Approximate values from a learned model:

[ML-DFT-r2SCAN] TaON (tantalum oxynitride) (P21/c, no. 14): direction-averaged coefficient of linear thermal expansion (CLTE) at 300 K = 4 ×10⁻⁶ K⁻¹
[ML-r2SCAN+rVV10] Ba3As2S6 (R3c): lattice contribution to the thermal conductivity at 300 K (directional average, single isotope per element, r2SCAN + BTE) = 0.5 W/m·K
[ML-r2SCAN+rVV10] La3AlO (Cmcm), Al and La on each other's sites, charge: 0: formation energy of a pair of neighbouring anti-site defects = 2.9 eV
[ML-DFT-r2SCAN] RhPt4Cu3 (I4/mmm, no. 139): formation energy = -0.1 eV atom⁻¹
[ML-DFT-r2SCAN] amorphous Fe81B15W4 (remark: a learned potential made the glass; the modulus is about 15% above a fully relaxed glass's): Young's modulus E = 166 GPa
[ML-r2SCAN with HSE06 band edges] WB on CdZnTe2(110) (remark: this method failed a lab check): Schottky barrier to the conduction band = 0.4 eV
[ML-DFT-r2SCAN] Li26Ca3Cu5Ag6 (Cmcm, no. 63): ħω_p (r²SCAN) = 4.1 eV
[ML-DFT-r2SCAN] Sr3Y4Te9P3O6 (R3, no. 146), 300 K: isotopically pure κ_ph = 0.8 W/m·K
[ML-r2SCAN+rVV10 with HSE06 band edges] orthorhombic FeSe2(010) on cubic Xe(111): hole barrier from FeSe2 into Xe = 2.8 eV
[ML-DFT-HSE06] LaFeNiGe2 (I-4m2, no. 119): predicted band gap = 0.0 eV
[ML-DFT-r2SCAN] Ca2LaPd (Cmcm): predicted band gap = 0.0 eV
[ML-DFT-PBEsol] LuPdAg2 (P4/mmm), (100) surface: specific surface energy = 1.4 J/m^2
[ML-r2SCAN+rVV10 with HSE06 band edges] Cmc21 Ca3Ti2O7(100) on P42/mnm SnO2(100): hole barrier from Ca3Ti2O7 into SnO2 = 1.1 eV
[ML-r2SCAN+rVV10] Pm-3m ZrRu(110) on P42/n Ag4SiO4(110) (remark: this method failed a lab check): work of interfacial separation = 3.2 J/m^2
[ML-DFT-r2SCAN] Zn3CuSi4Sn4O20 (R-3m, no. 166): clamped-ion dielectric permittivity ε(∞) = 3.5
[ML-r2SCAN+U] Ra2UTiO6 (I4/mmm): elastic shear modulus = 70 GPa
[ML-r2SCAN+rVV10] AuIrO4 (P21/c, no. 14), (110) face: vacuum work function = 6.8 eV
[an ML model of a dielectric-dependent hybrid + SOC] β-Ga0.75Al1.25O3/β-Ga1.25Al0.75O3 heterojunction, coherently strained to (010)-oriented β-Al0.5Ga1.5O3 (remark: this method failed a lab check): hole barrier from β-Al1.25Ga0.75O3 into β-Al0.75Ga1.25O3 = -0.1 eV
[ML-DFT-r2SCAN] CuCrO4 (copper(II) chromate) (Cmcm, no. 63): bulk elastic modulus = 78 GPa
[ML-r2SCAN+rVV10 with HSE06 band edges] Mg(10-10)–ML PtS2 interface (remark: this method failed a lab check): Schottky barrier to the conduction band = 1.1 eV
[an ML model of a dielectric-dependent hybrid + SOC] Sr0.5Pb0.5Zr0.5Sn0.5O3/Ba0.5Sr0.5Zr0.25Ti0.75O3 heterojunction, coherently strained to (001)-oriented Ba0.5Pb0.5Zr0.5Sn0.5O3 (remark: this method failed a lab check): electron barrier from Sr0.5Pb0.5Zr0.5Sn0.5O3 into Ba0.5Sr0.5Zr0.25Ti0.75O3 = -1.5 eV
[ML-r2SCAN with HSE06 band edges] nowackiite (Cu6Zn3As4S12), Ge atom occupying an As lattice site, at the defect's most favorable μ limit (remark: further charges may be stable): formation energy (E_F = E_g/2) = 0.3 eV
[ML-r2SCAN+rVV10] monolayer MoSi2N4 on Ti2CCl2: energy per unit area to separate the interface into unrelaxed slabs = 0.3 J/m^2
[ML-DFT-r2SCAN] CaWO4 (calcium tungstate) (C2/c, no. 15): clamped-ion dielectric permittivity ε(∞) = 3.8